Machine-learning estimates for materials that may not exist.

ML-r2SCAN+rVV10 run on rubidium plutonium chloride Rb3PuCl6 in P21/c, No. 14 finished: energy of formation = -2.4 eV/atom
ML-r2SCAN run on magnesium palladium silicide MgPd2Si2 in I4/mmm, No. 139, (100) surface finished: surface energy = 1.1 J/m2
ML-HSE06 run on gold chromium telluride AuCrTe4 in P21/c, No. 14 finished: estimated band gap = 0.0 eV
ML-HSE06 run on SiSeF8 in P1 finished: estimated band gap = 7.2 eV
ML-r2SCAN run on In0.14Ge0.4S0.46 glass (remark: a learned potential made the glass) finished: static dielectric constant = 23
ML-r2SCAN run on largely disordered WZr on amorphous ZrO2 with 7 O/nm² between them (remark: a learned potential made the glass; this method failed a lab check) finished: effective work function = 3.6 eV
ML-r2SCAN run on ZnTe(001) contacted by LaPt2 finished: interface energy = 0.0 J/m²
an ML model of a dielectric-dependent hybrid + SOC run on β-Al0.5In0.25Ga1.25O3/β-AlxIn1−xGaO3 (x = 0.5) heterojunction, pseudomorphic on β-Sc2O3(010) (remark: this method failed a lab check) finished: electron barrier from the first layer into the second = -0.3 eV
ML-r2SCAN run on intermetallic RuCu5In2 in I4mm, No. 107 finished: shear modulus = 43 GPa
ML-r2SCAN+rVV10 run on potassium magnesium arsenide KMgAs in Pnma, No. 62, temperature: 300 finished: mean lattice thermal conductivity with one isotope of each element at 300 K by the Boltzmann equation in r2SCAN = 3 W/(m K)
ML-r2SCAN run on intermetallic Y6Au5Zn in Cmmm, No. 65, V_{Y}^0, Y-rich growth conditions finished: defect formation energy = 2.1 eV
ML-r2SCAN run on InGaAs2(110) contacted by Sm finished: interface energy = -3.5 J/m²
ML-r2SCAN run on Al3IrN20O56 in P1, No. 1 finished: bulk modulus = 13 GPa
ML-r2SCAN run on Ba2FeVO6 in Fm-3m finished: shear modulus = 92 GPa
ML-r2SCAN and HSE06 run on RuLa2Ca4SbO12 in C2/m, No. 12 finished: electronic permittivity = 4.3
ML-r2SCAN+rVV10 run on (10-17)-oriented IrNi2Cu2FeSr surface in R-3m, No. 166 finished: work function = 3.7 eV